* amorphous Zn50In31Si19 oxide: ML-r2SCAN (remark: a learned potential made the glass) static relative permittivity εr 12.0
* glassy Te₄₅Ag₄₄Se₁₁: ML-r2SCAN (remark: a learned potential made the glass) static relative permittivity εr 27.1